formula & space group & system & functional & remark & result \\
\hline
non-crystalline Ti–Si–Ta–O (21.3 at.% Ti, 8.2 at.% Si, 3.3 at.% Ta and 67.2 at.% O) & - & - & ML-r2SCAN & a learned potential made the glass & formation energy E$_f$ -2.9 eV atom⁻¹ \\
Li2Sr2Nb4O13 & I4/mmm & - & ML-r2SCAN & - & incompressibility 120 GPa \\
a-HfO$_2$–largely disordered NiPb interface & - & - & ML-r2SCAN & a learned potential made the glass; this method failed a lab check & effective work function of the metal on the dielectric 4.2 eV \\
K(110) on YF3(010) (β-YF3 structure) & - & - & ML-r2SCAN+rVV10 & this method failed a lab check & W$_{sep}$ 0.2 J/m2 \\
film of ThSe(100) on CaMoO$_4$(001) & - & - & ML-r2SCAN+rVV10 with HSE06 band edges & this method failed a lab check & Schottky barrier to the conduction band 0.4 eV \\
amorphous Al41Zr34Ti25 oxide & - & - & ML-r2SCAN+rVV10 & a learned potential made the glass & ΔE$_f$ -3.4 eV atom⁻¹ \\
amorphous Sn64Si17Al13In6 oxide & - & - & ML-r2SCAN+rVV10 & a learned potential made the glass & mass density (ρ) 5.5 g/cm^3 \\
non-crystalline GaGeSi (atomic ratio Ga:Ge:Si = 30:13:57) & - & - & ML-r2SCAN with HSE06's shift & a learned potential made the glass; this method failed a lab check & estimated band gap energy by the Tauc method 1.2 eV \\
Br5 I1 La2 & Pm & - & ML-r2SCAN+rVV10 & - & electron effective mass m* 27 m_e \\
Mn1 Ni2 Rh3 & Cmmm & (221) surface & ML-r2SCAN & - & work function Φ 4.8 eV \\
Au3 Ge4 Sr2 Zn1 & P$\bar{4}$m2 & (112) surface & ML-r2SCAN & - & work function Φ 3.9 eV \\
Mn3VON3 & P4/mmm & (001) surface & ML-r2SCAN & - & surface energy per unit area 0.8 J/m2 \\
Pmmn Cu3Ge(001) on P63mc CdSe(11-20) & - & - & ML-r2SCAN+rVV10 & this method failed a lab check & W$_{sep}$ 0.8 J/m2 \\
non-crystalline Sn–Ga–W–Mg–O (24.8 at.% Sn, 4.8 at.% Ga, 2.4 at.% W, 2 at.% Mg and 66 at.% O) & - & - & ML-r2SCAN with HSE06's shift & a learned potential made the glass; this method failed a lab check & estimated band gap energy by the Tauc method 2.8 eV \\
Ni1 O9 Si3 Sn1 & P$\bar{6}$c2 & - & ML-r2SCANh & - & electronic part of the relative permittivity (ε$_{el}$) 2.8 \\
Ba2YInS5 & Cmc21 & - & ML-r2SCAN+rVV10 & - & incompressibility 47 GPa \\
non-crystalline GeAsS (atomic ratio Ge:As:S = 13:16:71) & - & - & ML-HSE06 & a learned potential made the glass & estimated band gap excluding tail states 3.0 eV \\
film of ZnAl$_2$O$_4$(111) on InTe(111) & - & - & ML-r2SCAN+rVV10 & this method failed a lab check & W$_{sep}$ 1.9 J/m2 \\
Zn0.25Cd0.75Se/ZnSe0.5Te0.5 on InP(001) & - & - & ML-HSE06 + SOC & this method failed a lab check & E$_v$(Zn$_{0.25}$Cd$_{0.75}$Se) - E$_v$(ZnSe$_{0.5}$Te$_{0.5}$) -0.5 eV \\
Ca3Ta4Fe3N8 & P-31m & - & ML-r2SCAN & - & estimated band gap 0.0 eV \\
O4 Sc1 Ta1 & I4$_1$md & fluorine on the oxygen site & an ML model of the study of a defect (r2SCAN, against HSE06's band edges) & further charges may be stable & E$_{form}$ (mid-gap Fermi level, growth conditions favoring the defect) -1.1 eV \\
B2 Ca1 O6 Sr2 & R$\bar{3}$m & - & ML-HSE06 & - & estimated band gap 5.1 eV \\
Al2 Be1 P4 Si1 & I$\bar{4}$2m & (101) surface & ML-r2SCAN & - & surface energy per unit area 1.3 J/m2 \\
As1 C2 Ca6 N7 & P2$_1$2$_1$2 & - & ML-r2SCAN & without LO-TO splitting & highest phonon wavenumber at q = 0 (without LO–TO splitting) 2214 cm^-1 \\
Mg1 Ni9 Ta2 & P4/mmm & - & ML-r2SCAN & - & modulus of rigidity (G) 105 GPa \\
LaCuO$_2$(01$\bar{1}$2) with a CdTe(110) overlayer & - & - & ML-r2SCAN+rVV10 with HSE06 band edges & - & E$_v$(CdTe) - E$_v$(LaCuO$_2$) 0.8 eV \\
As1 Ga7 Hf7 O40 Sc7 V1 & Pm & - & ML-r2SCAN & - & electronic part of the relative permittivity (ε$_{el}$) 4.6 \\
Be1 Ga1 P3 Si1 & P222 & - & ML-r2SCAN & - & electronic contribution to the dielectric constant from r2SCAN 9 \\
Ir2Si on N-terminated diamond(111) & - & - & ML-r2SCAN with HSE06 band edges & this method failed a lab check & Schottky barrier to the conduction band 1.4 eV \\
Ba1 O1 Si1 Sr2 & P4/mmm & - & ML-HSE06 & - & estimated band gap 0.0 eV \\
a-Y$_{0.9}$Si$_{0.1}$O$_{1.55}$/1L-WS$_2$ interface & - & - & ML-r2SCAN with hybrid band edges & a learned potential made the glass; this method failed a lab check & conduction band offset (CBO, Y$_{0.9}$Si$_{0.1}$O$_{1.55}$ minus WS$_2$) 3.2 eV \\
Cl2 H4 O4 Pb2 Pd1 & P4mm & - & ML-r2SCAN+rVV10 and HSE06 & - & static k value 15 \\